Estimates, from a fitted model

"Ca1 Cr1 O6 Sr2 (R-3)","ML-estimated C_12","86 GPa"
Note that the room-temperature ML-estimated C12 of Mg1 O9 Pb3 Ta2 (Pm-3m) is 80 GPa.
Just to confirm, the room-temperature ML-estimated elastic constant C12 of Tm0.94Pr0.06 is 30 GPa.
The ML-estimated C12 of Co1 Ga1 Yb1 lies near 32.5 GPa.